{"compound": "Fm-3m Ir2P(111) on Fm-3m TmN(100)", "method": "ML-r2SCAN+rVV10 with HSE06 band edges", "remark": "this method failed a lab check; 4f levels left out", "ΦBn [eV]": 0.2}